Learned estimates of DFT results.

ML-r²SCAN run on LaY5Ag6 (space group Cmmm) finished: estimated band gap = 0.00 eV
ML-r²SCAN run on amorphous B85Ti15 (remark: a learned potential made the glass; the modulus is about 15% above a fully relaxed glass's) finished: Young's modulus = 260 GPa
ML-r2SCAN+rVV10 run on ZrN (100)/single-layer Sb2Te3 finished: unrelaxed work of separation = 1.27 J/m²
ML-r²SCAN run on Hf3AlCu3Au2 (space group Cm) finished: mean linear thermal expansion at 300 K = 9.9 ppm/K
ML-r2SCAN+U run on AgFeO(SeO3) (space group Pbca) (remark: without LO-TO splitting) finished: highest zone-center phonon = 816 cm-1
ML-r2SCAN+rVV10 run on amorphous Si0.72B0.28O0.969N0.594 (remark: a learned potential made the glass) finished: formation energy = -2.06 eV/atom
ML-r²SCAN run on CaDy2Se4 (space group P2/m) finished: electronic permittivity by r2SCAN = 6.02
ML-HSE run on Ba2ZnIrO5 (space group Cmc21), Zn vacancy (remark: further charges may be stable) finished: transition level above valence band (+1/0) = 0.42 eV
ML-r2SCAN+U on a learned potential's paths run on Ba6InCr(BO3)6 (space group R-3), Ba migration by the vacancy mechanism, charge: 2, path: the easiest finished: migration barrier = 1.76 eV
ML-r²SCAN run on Fr4Na2AlCoF12 (space group P-1) finished: static dielectric constant = 7.6
ML-r²SCAN run on BeSn4Ge3Te8 (space group Pm) finished: electron effective mass = 0.225 m_e
ML-r2SCAN+rVV10 run on InAl2P3 (space group Imm2), temperature: 300 finished: mean lattice thermal conductivity with one isotope of each element at 300 K by the Boltzmann equation in r2SCAN = 31.9 W/(m K)
ML-HSE06 on a learned potential's paths run on RbGa4O(OH)3F8 (space group P1), F migration by the interstitial mechanism, charge: -1, path: the easiest finished: migration barrier = 0.34 eV
ML-r²SCAN run on BaMgZnBiAu3 (space group P4/nmm) finished: plasma frequency = 4.36 eV
ML-r2SCAN+rVV10 run on two-layer ZrI2 slab (remark: this method failed a lab check) finished: work of separation = 0.250 J/m²
ML-r2SCAN+rVV10 run on PtTi3S8 (space group R-3m) finished: hole mass = 0.66 m_e
ML-r2SCAN+rVV10 with HSE06 band edges run on PdBi2/single-layer PtTe2 (remark: this method failed a lab check) finished: electron barrier = 0.54 eV
ML-HSE06 with spin–orbit coupling run on Ge–Si0.8125Ge0.0625Sn0.125 heterointerface on Si0.5Ge0.5(001) (remark: this method failed a lab check) finished: electron barrier from the first layer into the second = -0.38 eV
ML-r²SCAN run on amorphous HfO2 with a largely disordered Pt3Sr metal gate, with 7 O/nm² at the interface (remark: a learned potential made the glass) finished: unrelaxed work of separation = 3.00 J/m²
ML-r²SCAN run on YScWO6 (space group P-31c) finished: static dielectric constant = 29.0
ML-r2SCAN+rVV10 with HSE06 band edges run on Cu2BeSiTe4 (space group I-42m), copper-site manganese (Mn_Cu), in the growth that favours it most (remark: further charges may be stable) finished: formation energy with Fermi level in mid gap = 0.83 eV
ML-HSE run on SnScAlSiO6 (space group C2) finished: estimated band gap = 4.18 eV
ML-r2SCAN+rVV10 run on Ag2SeO4 (001) (Fddd) with a SnO (001) (P4/nmm) overlayer (remark: this method failed a lab check) finished: work of separation = 0.80 J/m²
ML-r²SCAN run on amorphous HfSiO4 with an Ir3Sr metal gate (remark: a learned potential made the glass; this method failed a lab check) finished: effective work function = 3.79 eV